| formula | theory | remark | Schottky barrier to the conduction band [eV] |
|---|---|---|---|
| Pnma Cr3C(001) on Pmc21 InGaN2(110) [wurtzite (10-10)] | ML-r2SCAN+rVV10 with HSE06 band edges | this method failed a lab check | -0.34 |